Estimated by a model fitted to DFT

{"compound": "I4/mmm NbPd3(101) on Pm-3m HoRh(100)", "method": "ML-r²SCAN+rVV10", "work of separation per unit area [J/m^2]": 4.7}
{"compound": "CsH (100) grown on RbF (100)", "method": "ML-r²SCAN+rVV10", "work of separation per unit area [J/m^2]": 0.2}
{"compound": "ThTe (110) grown on WN (10-12)", "method": "ML-r²SCAN+rVV10", "work of separation per unit area [J/m^2]": 2.9}
{"compound": "TiGe2 (111) grown on K2O (111)", "method": "ML-r²SCAN+rVV10", "remark": "this method failed a lab check: work of separation", "work of separation per unit area [J/m^2]": 0.6}
{"compound": "TiC (100) grown on InTaO4 (11-1)", "method": "ML-r²SCAN+rVV10", "remark": "this method failed a lab check: work of separation", "work of separation per unit area [J/m^2]": 1.2}
{"compound": "Ti2AlN (0001) grown on hexagonal Si3N4 (10-10)", "method": "ML-r²SCAN+rVV10", "remark": "this method failed a lab check: work of separation", "work of separation per unit area [J/m^2]": 4.1}
{"compound": "NiSi (111) grown on TiRu (111)", "method": "ML-r²SCAN+rVV10", "work of separation per unit area [J/m^2]": 4.8}
{"compound": "BaNb4O6 (001) grown on InTe (110)", "method": "ML-r²SCAN+rVV10", "work of separation per unit area [J/m^2]": 0.9}
{"compound": "P6/mmm ThIr5(0001) on R-3m SmSI(0001)", "method": "ML-r²SCAN+rVV10", "remark": "this method failed a lab check: work of separation", "work of separation per unit area [J/m^2]": 1}
{"compound": "P-31c Ti3O(0001) on Fm-3m Pb(100)", "method": "ML-r²SCAN+rVV10", "work of separation per unit area [J/m^2]": 2.3}
{"compound": "Ta5B6 (010) grown on Pb3O4 (100)", "method": "ML-r²SCAN+rVV10", "remark": "this method failed a lab check: work of separation", "work of separation per unit area [J/m^2]": 2.9}
{"compound": "Pm-3m TbMg(110) on Pm-3m Sr3SnO(110)", "method": "ML-r²SCAN+rVV10", "work of separation per unit area [J/m^2]": 1}
{"compound": "Ti5Si3 (0001) grown on Rb2PbCl6 (111)", "method": "ML-r²SCAN+rVV10", "remark": "this method failed a lab check: work of separation", "work of separation per unit area [J/m^2]": 2.9}
{"compound": "Nb2Se3 (10-1) grown on PdGa (110)", "method": "ML-r²SCAN+rVV10", "work of separation per unit area [J/m^2]": 1}
{"compound": "V3Ge (111) grown on Sc5Ge3 (0001)", "method": "ML-r²SCAN+rVV10", "work of separation per unit area [J/m^2]": 2.9}
{"compound": "Pmmn Cu3Al(021) on R-3c AlF3(10-11)", "method": "ML-r²SCAN+rVV10", "remark": "this method failed a lab check: work of separation", "work of separation per unit area [J/m^2]": 0.5}
{"compound": "B6P (0001) grown on Be2C (111)", "method": "ML-r²SCAN+rVV10", "work of separation per unit area [J/m^2]": 2}
{"compound": "PdSi (101) grown on Ta2Ni (110)", "method": "ML-r²SCAN+rVV10", "work of separation per unit area [J/m^2]": 4.1}
{"compound": "Fm-3m Ac(111) on Pm-3m Sr3SnO(110)", "method": "ML-r²SCAN+rVV10", "work of separation per unit area [J/m^2]": 0.8}
{"compound": "Pd (001)/YSi (111) (CrB structure) interface", "method": "ML-r²SCAN+rVV10", "remark": "this method has passed no lab check, and failed one on pairs that react", "interface separation energy [J/m^2]": 3.9}
{"compound": "I41md TaAs(001) on I-42m Cu2CdGeTe4(110)", "method": "ML-r²SCAN+rVV10", "remark": "this method failed a lab check: work of separation", "work of separation per unit area [J/m^2]": 2.7}
{"compound": "CuInTe2 (110) grown on LiAlGe (110)", "method": "ML-r²SCAN+rVV10", "work of separation per unit area [J/m^2]": 1.4}
{"compound": "P42/nmc Nb4O5(100) on I-43m Li3NbO4(110)", "method": "ML-r²SCAN+rVV10", "remark": "this method failed a lab check: work of separation", "work of separation per unit area [J/m^2]": 1.7}
{"compound": "Ru (0001)/SnO (001) (litharge structure) interface", "method": "ML-r²SCAN+rVV10", "remark": "this method failed a lab check: a work of adhesion's change between two substrates", "interface separation energy [J/m^2]": 1.8}